# Output of a DFT surrogate for possibly hypothetical materials (not calculations)

ML-r2SCAN+rVV10 gives ordered AuIn0.5Ga0.5TeSe (space group C2, no. 5) an isochoric specific heat at 298 K of 0.194 J/(g K). ML-r2SCAN meta-GGA gives DyOBr (space group R-3m, no. 166) an isochoric specific heat at 298 K of 0.254 J/(g K). ML-r2SCAN+U predicts that BaNi2(PO4)2 (space group R-3, no. 148) has an isochoric specific heat at 298 K of 0.499 J/(g K). ML-r2SCAN+rVV10 gives BaTl2Se2S2 (space group Cccm, no. 66) an isochoric specific heat at 298 K of 0.217 J/(g K). ML-r2SCAN+rVV10 gives PbGdCuSe3 (space group Cmcm) an isochoric specific heat at 298 K of 0.217 J/(g K). ML-r2SCAN meta-GGA gives Zr2Ga2MgSb (space group I-42d, no. 122) an isochoric specific heat at 298 K of 0.302 J/(g K). ML-r2SCAN meta-GGA predicts that Ga12MoSeO24 (space group Cc) has an isochoric specific heat at 298 K of 0.493 J/(g K). ML-r2SCAN meta-GGA predicts that Ti6MnSe2 (space group P6_3/mmc, no. 194) has an isochoric specific heat at 298 K of 0.415 J/(g K). ML-r2SCAN meta-GGA gives BiCs2O4 (space group I4_1/a, no. 88) an isochoric specific heat at 298 K of 0.281 J/(g K). ML-r2SCAN+rVV10 gives Mn8H4N2O2 (space group P21/c) an isochoric specific heat at 298 K of 0.569 J/(g K). ML-r2SCAN+U predicts that Sr2NiTaO6 (space group I4/m, no. 87) has an isochoric specific heat at 298 K of 0.391 J/(g K). ML-r2SCAN meta-GGA predicts that Na4CuAuAs2 (space group C2/m, no. 12) has an isochoric specific heat at 298 K of 0.377 J/(g K). ML-r2SCAN meta-GGA gives ordered Mg0.5Zn0.5WO4 (space group P-1, no. 2) an isochoric specific heat at 298 K of 0.372 J/(g K). ML-r2SCAN+U predicts that Ra4Sr2Co3As6O24 (space group P-1, no. 2) has an isochoric specific heat at 298 K of 0.361 J/(g K). ML-r2SCAN meta-GGA predicts that Ca2MgCu2 (space group P4/mbm, no. 127) has an isochoric specific heat at 298 K of 0.527 J/(g K). ML-r2SCAN+rVV10 predicts that RaBrF (space group P4/nmm, no. 129) has an isochoric specific heat at 298 K of 0.229 J/(g K). ML-r2SCAN+rVV10 predicts that Ga2Ge2Se3S2 (space group Pmn2_1, no. 31) has an isochoric specific heat at 298 K of 0.356 J/(g K). ML-r2SCAN meta-GGA gives ordered VSn0.5Si1.5 (space group Pmmn, no. 59) an isochoric specific heat at 298 K of 0.429 J/(g K). ML-r2SCAN meta-GGA gives MnLa2S4 (space group C2/m, no. 12) an isochoric specific heat at 298 K of 0.354 J/(g K). ML-r2SCAN meta-GGA gives Ga15Sn8NbO32 (space group P1, no. 1) an isochoric specific heat at 298 K of 0.418 J/(g K). ML-r2SCAN meta-GGA predicts that orthorhombic Gd2TiO5 has an isochoric specific heat at 298 K of 0.349 J/(g K). ML-r2SCAN+rVV10 predicts that Ca3SbAs (space group Cmce) has an isochoric specific heat at 298 K of 0.375 J/(g K). ML-r2SCAN meta-GGA predicts that Zn6O5 (space group P-1, no. 2) has an isochoric specific heat at 298 K of 0.485 J/(g K). ML-r2SCAN+rVV10 predicts that BaSc12In4Ga2Te7 (space group Imm2) has an isochoric specific heat at 298 K of 0.285 J/(g K).